Estimates for ideal, clean interfaces

Compound & Theory & Remark & Work of separation [J/m²] \\
\hline
P-62m TaN(10-10) on P6222 NbGe2(10-10) & ML-estimated r2SCAN+rVV10 & - & 3.89 \\
Al (111)/MgTiO$_{3}$ (0001) & ML-estimated r2SCAN+rVV10 & this method failed a lab check: a work of adhesion's change between two substrates & 0.71 \\
Fm-3m NdS(100) on I4/mcm Ni2B(101) & ML-estimated r2SCAN+rVV10 & - & 2.48 \\
Ni$_{3}$B (010) (Pnma)/RbPrSe$_{2}$ (0001) (R$\bar{3}$m) & ML-estimated r2SCAN+rVV10 & this method failed a lab check: work of separation & 0.59 \\